These calculated values have been blurred a little, so none is exact

formula & system & theory & remark & E$_b$ for (Ba$_\text{Hf}$-C$_\text{O}$)$^{6+}$ from Ba$_\text{Hf}^{0}$ + C$_\text{O}^{6+}$ (positive = bound) [eV] \\
\hline
monoclinic HfO$_2$ & defect pair of a C-on-O substitution and a Ba-on-Hf substitution & approximate HSE06 hybrid DFT & the host may rearrange around Ba_Hf–C_O(+6); Ba_Hf–C_O(+6) may not be converged; the host may rearrange around Ba_Hf(0); the host may rearrange around C_O(+6); C_O(+6) may not be converged & 1.86 \\